Estimates from a network trained on simulations for materials that may not exist (not first-principles results):

With ML-DFT (r2SCAN), we obtain for Sc6Au5Cu(1 0 0) surface (Immm) a work function of 3.7 eV.